Estimates for ideal, clean interfaces

## Pm-3m PrHg(111) on Fm-3m Rh(111)
ML-r2SCAN+rVV10 results
work of separation: 3.54 J/m2

## TaB₂ (101̄1) [P6/mmm]/RbLaS₂ (0001) [R3̄m] stack
ML-r2SCAN+rVV10 results
remark: this method failed a lab check: work of separation
work of separation: 0.29 J/m2

## Pnma TiSi(110) on Fm-3m HfO2(110)
ML-r2SCAN+rVV10 results
remark: this method failed a lab check: work of separation
work of separation: 1.5 J/m2

## YGe (010) [Cmcm]/NaLuS₂ (0001) [R3̄m] stack
ML-r2SCAN+rVV10 results
remark: this method failed a lab check: work of separation
work of separation: 0.52 J/m2

## Nb₃Au (110) [Pm3̄n]/PaIr₃ (110) [Pm3̄m] stack
ML-r2SCAN+rVV10 results
work of separation: 5.98 J/m2

## SrBiO₃ (011) [P2₁/c]/InN (101̄0) [P6₃mc] stack
ML-r2SCAN+rVV10 results
work of separation: 1.24 J/m2

## AuZn (110) [Pm3̄m]/Cu₃Au (110) [Pm3̄m] stack
ML-r2SCAN+rVV10 results
work of separation: 2.66 J/m2

## P212121 Rb2S5(001) on Pnma Ca3SiO(001)
ML-r2SCAN+rVV10 results
work of separation: 1.88 J/m2

## C2/m Nb6C5(11-1) on P4/mmm NbIr(101)
ML-r2SCAN+rVV10 results
work of separation: 3.74 J/m2

## Pnma NiGe(101) on I4/mmm MoSi2(001)
ML-r2SCAN+rVV10 results
work of separation: 3.13 J/m2

## Sb₂Te (0001) [P3̄m1]/YB₆ (111) [Pm3̄m] stack
ML-r2SCAN+rVV10 results
work of separation: 0.54 J/m2

## TiSi (110) [Pnma]/Lu (0001) [P6₃/mmc] stack
ML-r2SCAN+rVV10 results
work of separation: 2.96 J/m2

## Cu₂GeTe₃ (101) [Imm2]/Pd₂Si (101̄0) [P6̄2m] stack
ML-r2SCAN+rVV10 results
work of separation: 1.84 J/m2

## LaZn (111) [Pm3̄m]/MgAg (111) [Pm3̄m] stack
ML-r2SCAN+rVV10 results
work of separation: 2.17 J/m2

## Pd (100) [Fm3̄m]/Cu₂S (101) [P4₃2₁2] stack
ML-r2SCAN+rVV10 results
remark: this method failed a lab check: work of separation
work of separation: 2.35 J/m2

## V₂C (010) [Pbcn]/Ti₃InN (111) [Pm3̄m] stack
ML-r2SCAN+rVV10 results
work of separation: 4.44 J/m2

## VTc (110) [Pm3̄m]/V₂C (111) [Pbcn] stack
ML-r2SCAN+rVV10 results
work of separation: 4.9 J/m2

## TaS₂ (0001) [P6₃/mmc]/NbPd₃ (001) [I4/mmm] stack
ML-r2SCAN+rVV10 results
work of separation: 2.46 J/m2

## Pd(111) on AlPO4(10−12) (berlinite structure)
ML-r2SCAN+rVV10 results
remark: this method failed a lab check: a work of adhesion's change between two substrates
work of separation: 0.65 J/m2

## Li (110) [Im3̄m]/ScF₃ (110) [Pm3̄m] stack
ML-r2SCAN+rVV10 results
remark: this method failed a lab check: work of separation
work of separation: 0.97 J/m2

## Pm-3n Cr3Si(100) on Fd-3m Si(100)
ML-r2SCAN+rVV10 results
remark: this method failed a lab check: work of separation
work of separation: 3.6 J/m2

## ScPt₃ (100) [Pm3̄m]/RbCl (110) [Fm3̄m] stack
ML-r2SCAN+rVV10 results
remark: this method failed a lab check: work of separation
work of separation: 0.5 J/m2

## Co₂FeGa (111) [Fm3̄m]/GaAs (111)A [F4̄3m] stack
ML-r2SCAN+rVV10 results
remark: this method failed a lab check: work of separation
work of separation: 2.93 J/m2

## BaF₂ (111) [Fm3̄m]/SrCuAs (101̄2) [P6₃/mmc] stack
ML-r2SCAN+rVV10 results
work of separation: 0.63 J/m2